manganese metal (Mn) (R-3m) by ML-r2SCAN -> shear modulus 51 GPa
Zr2Ni3Sb3 (R3m) by ML-r2SCAN -> shear modulus 59 GPa
CaHgTi2O6 (Pmn2_1) by ML-r2SCAN+rVV10 -> shear modulus 79 GPa
Nb3Te2 (P2_1/m) by ML-r2SCAN -> shear modulus 38.8 GPa
TaMn2Co3 (P2/m) by ML-r2SCAN -> shear modulus 103 GPa
Ag2Au7Ga2 (Immm) by ML-r2SCAN -> shear modulus 21.4 GPa
K2FeC4O4 (Fddd) by ML-r2SCAN -> shear modulus 6.6 GPa
Na2B2Se7 (C2/c) by ML-r2SCAN -> shear modulus 10.9 GPa